La18ZnN6S5O18 (space group P1), (102) surface by ML-DFT-r2SCAN -> surface energy σ 0.80 J/m²
cubic InAs (110) with an orthorhombic Co₂Si (001) overlayer by ML-r2SCAN+rVV10 (remark: this method failed a lab check) -> work of separation W_sep 2.01 J/m²
Cs2WO2(P2O7) (space group Pmmn), F on O's site by ML-r2SCAN with HSE06 band edges (remark: further charges may be stable) -> (0/+1) defect level above the top of the valence band 3.33 eV
MgSSe (50% Se)/In₀.₁₂₅Al₀.₈₇₅P₀.₆₈₇₅Sb₀.₃₁₂₅ heterostructure, strained to InP (001) by ML-HSE06+SOC (remark: this method failed a lab check) -> conduction band step from MgS₀.₅Se₀.₅ to In₀.₁₂₅Al₀.₈₇₅P₀.₆₈₇₅Sb₀.₃₁₂₅ -0.39 eV